Estimates from a network trained on simulations

## amorphous Al0.67Sr0.21Si0.12O0.919N0.357
ML-DFT (r2SCAN) results
remark: a learned potential made the glass
static dielectric constant: 9.8

## Al0.7In0.3O1.09N0.27 in contact with GaN
ML-r²SCAN with hybrid band edges results
remark: a learned potential made the glass; this method failed a lab check
electron barrier: 0.06 eV

## Hf3Rh5/AlN(0001) stack
ML-r²SCAN with HSE06 band edges results
remark: this method failed a lab check
electron barrier: 2.80 eV

## Mg2Ba8K6NF23 in P-1
ML-DFT (r2SCAN) results
shear modulus: 23.1 GPa